Estimates from a network trained on simulations for known or invented materials.

ZrVTe₄ (space group #12) by ML-r²SCAN+rVV10 → E_coh (SOC) 3.99 eV/atom
GdNiTe2 (space group P2/m) by ML-r²SCAN+rVV10 → E_coh (SOC) 4.33 eV/atom
CaNi₂Sn₆Ir₂ (space group #129) by ML-r2SCAN meta-GGA → E_coh (SOC) 4.20 eV/atom
Pd₂ZrSi (space group #186) by ML-r2SCAN meta-GGA → E_coh (SOC) 5.44 eV/atom
Sc₅Ni₂Ga₅ (space group #12) by ML-r2SCAN meta-GGA → E_coh (SOC) 4.24 eV/atom
Sr₅Si₂Sb₄IrPd₅ (space group #72) by ML-r²SCAN+rVV10 → E_coh (SOC) 4.34 eV/atom
Fr₂VTeSe₂ (space group #12) by ML-r²SCAN+rVV10 → E_coh (SOC) 3.48 eV/atom
CaPd₂Bi (space group #59) by ML-r2SCAN meta-GGA → E_coh (SOC) 3.61 eV/atom